| Formula | Theory | Remark | Mass density (ρ) [g cm⁻³] |
|---|---|---|---|
| a-Ta2O5-PbO (molar ratio 70.9:29.1) | ML-r²SCAN+rVV10 | a learned potential made the glass | 7.7 |
| a-ZrO2-Al2O3-HfO2 (molar ratio 72.1:16.3:11.6) | ML-r²SCAN+rVV10 | a learned potential made the glass | 5.4 |
| Co75B17W6C2 amorphous alloy | ML-DFT (r2SCAN) | a learned potential made the glass | 9.4 |
| W66Y17K17 amorphous alloy | ML-DFT (r2SCAN) | a learned potential made the glass | 10.4 |
| a-HfO2-MgO-La2O3-ZrO2 (molar ratio 71.9:17.7:4.2:6.2) | ML-r²SCAN+rVV10 | a learned potential made the glass | 8.2 |
| amorphous SiO2/TiO2-doped HfO2 (11 mol% SiO2 and 10 mol% TiO2) | ML-r²SCAN+rVV10 | a learned potential made the glass | 8.2 |
| amorphous Co35La34V31 oxide | ML-r²SCAN+rVV10 | a learned potential made the glass | 5.5 |
| amorphous Hf42Mo39Sc19 oxide | ML-r²SCAN+rVV10 | a learned potential made the glass | 6.5 |